Surrogate-model predictions

h-BN, Mn_i-Ba_B
functional: ML-HSE06
remark: shallow levels aren't counted
transition level above valence band (0/-1): 5.09 eV

diamond cubic Si (space group Fd-3m), Pt on Si's site next to interstitial Ni
functional: surrogate HSE06
remark: shallow levels aren't counted
transition level above valence band (0/-1): 0.82 eV

cubic GaAs, Li_i-Mn_Ga
functional: ML-HSE06
remark: shallow levels aren't counted
transition level above valence band (+1/0): 0.07 eV

wurtzite GaN, v_Ga-Te_N
functional: surrogate HSE06
remark: shallow levels aren't counted
transition level above valence band (+1/0): 1.35 eV

2H-MoS2, C_i-I_S
functional: surrogate HSE06
remark: shallow levels aren't counted
transition level above valence band (0/-1): 1.39 eV

2H-WSe2, Mg_W-Be_W
functional: ML-predicted HSE06
remark: shallow levels aren't counted
transition level above valence band (-1/-2): 0.75 eV

HfO2 (space group Pca21), Sc_Hf-Lu_Hf
functional: estimated HSE06
remark: shallow levels aren't counted
transition level above valence band (+1/0): 0.53 eV

4H-SiC (space group P63mc), Br on C's site next to interstitial H
functional: ML-predicted HSE06
remark: shallow levels aren't counted
transition level above valence band (0/-1): 3.13 eV

corundum (Al2O3), v_Al-Na_Al
functional: ML-HSE06
remark: shallow levels aren't counted
transition level above valence band (+3/+2): 0.12 eV

α-quartz GeO2, C_i-Mg_Ge
functional: ML-predicted HSE06
remark: shallow levels aren't counted
transition level above valence band (-1/-2): 5.22 eV

bromellite (BeO), N_i-B_Be
functional: surrogate HSE06
remark: shallow levels aren't counted
transition level above valence band (0/-2): 6.88 eV

zircon-type ZrSiO4, Sr_Zr-Be_Zr
functional: surrogate HSE06
remark: shallow levels aren't counted
transition level above valence band (0/-1): 1.08 eV